Estimates for ideal, clean interfaces

Calculations on rutile ruthenium dioxide (100)/tetragonal Ta3B2(100) with ML-r2SCAN+rVV10 yield an interfacial work of separation of 4.49 J m⁻².
With ML-r2SCAN+rVV10, we obtain for Pa-3 RuTe2(100) on Cmce Ba2PdF6(100) an interfacial work of separation of 0.81 J m⁻².
With ML-r2SCAN+rVV10, we obtain for I4/mcm Zr2Ni(211) on Im-3m Nb(100) an interfacial work of separation of 3.81 J m⁻².
With ML-r2SCAN+rVV10, we obtain for hexagonal Pt2Ge(11-21)/rock-salt indium monotelluride (110) an interfacial work of separation of 1.37 J m⁻².
Calculations on Fm-3m Pt(100) on Pnnm CuSe2(010) with ML-r2SCAN+rVV10 yield an interfacial work of separation of 2.18 J m⁻².
Calculations on P21/c Co2Al9(101) on R-3 Ba2BiSbO6(10-11) with ML-r2SCAN+rVV10 (remark: this method failed a lab check: work of separation) yield an interfacial work of separation of 2.07 J m⁻².
With ML-r2SCAN+rVV10, we obtain for Cmcm CaTi2O4(010) on P63mc AlN(10-10) (remark: this method failed a lab check: work of separation) an interfacial work of separation of 2.42 J m⁻².
With ML-r2SCAN+rVV10, we obtain for trigonal BaMg2As2(10-11)/B1 sodium iodide (100) an interfacial work of separation of 0.42 J m⁻².
With ML-r2SCAN+rVV10, we obtain for tetragonal Cu2HgGeS4(001)/tetragonal AlGaAs2(100) [zincblende (110)] an interfacial work of separation of 0.59 J m⁻².
Calculations on trigonal CaCd2Sb2(0001)/rutile cobalt(II) fluoride (100) with ML-r2SCAN+rVV10 yield an interfacial work of separation of 0.51 J m⁻².
With ML-r2SCAN+rVV10, we obtain for orthorhombic Cu2SnTe3(010)/tetragonal barium calcium tungstate (112) (remark: this method failed a lab check: work of separation) an interfacial work of separation of 0.67 J m⁻².
With ML-r2SCAN+rVV10, we obtain for ruthenium(0001)/aluminum phosphate (10−12) (remark: this method failed a lab check: a work of adhesion's change between two substrates) an interfacial work of separation of 1.05 J m⁻².
Calculations on P-6m2 WN(10-10) on Fm-3m PbF2(110) with ML-r2SCAN+rVV10 (remark: this method failed a lab check: work of separation) yield an interfacial work of separation of 0.48 J m⁻².
With ML-r2SCAN+rVV10, we obtain for cubic YPd3(100)/tetragonal Ta3B2(100) an interfacial work of separation of 4.25 J m⁻².
With ML-r2SCAN+rVV10, we obtain for molybdenum(110)/Y-terminated yttrium diboride (0001) (remark: this method has passed no lab check, and failed one on pairs that react) an interfacial work of separation of 3.19 J m⁻².
With ML-r2SCAN+rVV10, we obtain for R32 Ni3S2(21-31) on P4/mbm Mo3B2(201) an interfacial work of separation of 2.58 J m⁻².
Calculations on monoclinic lead sesquioxide (100)/perovskite praseodymium scandate (100) with ML-r2SCAN+rVV10 yield an interfacial work of separation of 1.51 J m⁻².
With ML-r2SCAN+rVV10, we obtain for tetragonal strontium molybdate (001)/rhombohedral RbLaO2(10-14) an interfacial work of separation of 0.68 J m⁻².
Calculations on P213 RhSi(100) on R-3m KLaTe2(10-14) with ML-r2SCAN+rVV10 (remark: this method failed a lab check: work of separation) yield an interfacial work of separation of 1.17 J m⁻².
With ML-r2SCAN+rVV10, we obtain for platinum(111)/Si-terminated cobalt monosilicide (111) (remark: this method has passed no lab check, and failed one on pairs that react) an interfacial work of separation of 3.99 J m⁻².
With ML-r2SCAN+rVV10, we obtain for L10 NbIr(110)/hexagonal thulium(10-10) an interfacial work of separation of 3.83 J m⁻².
Calculations on cubic sodium chloride (110)/orthorhombic antimony selenide (100) with ML-r2SCAN+rVV10 yield an interfacial work of separation of 0.26 J m⁻².
With ML-r2SCAN+rVV10, we obtain for cubic lanthanum tristannide (110)/tetragonal lead chlorofluoride (001) (remark: this method failed a lab check: work of separation) an interfacial work of separation of 0.57 J m⁻².
Calculations on Fe(110) on WSi2(001) (molybdenum disilicide structure) with ML-r2SCAN+rVV10 (remark: this method has passed no lab check, and failed one on pairs that react) yield an interfacial work of separation of 4.27 J m⁻².
Calculations on cubic HoTl(110)/rhombohedral bismuth telluride (0001) with ML-r2SCAN+rVV10 (remark: this method failed a lab check: work of separation) yield an interfacial work of separation of 1.12 J m⁻².
With ML-r2SCAN+rVV10, we obtain for face-centered cubic silver(111)/α-Ti3SiC2(0001) an interfacial work of separation of 3.32 J m⁻².
With ML-r2SCAN+rVV10, we obtain for Pnma Ni3B(010) on Fm-3m Pd(111) an interfacial work of separation of 4.17 J m⁻².
Calculations on silver(001)/osmium dioxide (101) with ML-r2SCAN+rVV10 (remark: this method has passed no lab check, and failed one on pairs that react) yield an interfacial work of separation of 1.44 J m⁻².
With ML-r2SCAN+rVV10, we obtain for cubic gallium arsenide (110)/rhombohedral KErS2(10-14) an interfacial work of separation of 0.52 J m⁻².
Calculations on cubic hafnium carbide (100)/AlB2-type ytterbium disilicide (10-11) with ML-r2SCAN+rVV10 yield an interfacial work of separation of 1.62 J m⁻².
Calculations on orthorhombic Y4C5(010)/bcc niobium(100) with ML-r2SCAN+rVV10 yield an interfacial work of separation of 3.77 J m⁻².
Calculations on bcc niobium(100)/fcc cobalt(110) with ML-r2SCAN+rVV10 yield an interfacial work of separation of 4.36 J m⁻².